Every entry in this file is a machine-learned estimate of what the listed functional would return, not a calculated or measured result. Some random noise has been added.

The surrogate HSE06 value of the pairwise binding energy for polar orthorhombic HfO2 with the W_i defect sitting right next to the Ag_i defect (remark: all defects neutral) is 0.7 eV.
Q: What is the surrogate r2SCAN segregation energy for interstitial Zn at the junction of Er and Si(001) (remark: an idealized interface)? A: about -3.3 eV.
The predicted relaxed interfacial work of separation for sinoite-type Si2N2O(110) covered first with Mg at 0.67 monolayer coverage and then with Pd(111) (remark: this method failed its lab check), using surrogate r2SCAN+rVV10, is 2.05 J/m².
The surrogate r2SCAN+rVV10 functional places the relaxed work of separation (cost per unit area of detaching the film, with the impurity on the more favourable face) for a layer of Sn(100) on a substrate of lithiophosphate-type Li3PO4(110) with Cl impurities at 1.1e15 cm⁻² sandwiched between them (remark: this method failed a lab check: a work of adhesion's change between two substrates) at 0.3 J/m².
The binding energy (cost of moving the two defects far apart, all species neutral) that surrogate HSE06 assigns to Pt occupying one Ge site as a nearest neighbour of a substitutional Ti atom in germanium is about 1.0 eV.
Using surrogate HSE06, we find that the defect binding energy (pair and separate parts all uncharged, positive means bound) for the 1NN complex of W at an interstitial site with a substitutional Cu atom in Ge is 1.95 eV.
Evaluating the pair binding strength (energy by which the neutral pair lies below its separate neutral constituents) for the Ba_Si substitutional defect paired with the Na-on-Ge substitution at nearest-neighbour distance in SiGe with surrogate HSE06 gives 3.4 eV.
Surrogate HSE06 predicts the neutral binding energy (referenced to the two isolated neutral defects, positive if pairing is favoured) for a single Mo atom replacing Si next to vanadium at an interstitial site in Si2N2O (Cmc21) to be 5.07 eV.
What does surrogate r2SCAN give for the segregation energy (energy change on moving the dopant from inside the semiconductor to its most stable interface site) of the amorphous Ti0.6Zn0.4O1.6/SiGe(001) heterointerface hosting interstitial Pt (remark: an idealized interface; a learned potential made the glass)? -0.87 eV.
As for the Pd(111)/RuO2(100) (rutile structure) interface with an amount of C equivalent to 1 ML (remark: not checked against measurements), the relaxed separation work with surrogate r2SCAN comes out at 1.70 J/m2.
